{"formula": "Fe1 Ge1 Mn1 O4", "sg": "Pnma, #62", "xc": "ML-r2SCAN+U and HSE06", "static dielectric constant": 10.7}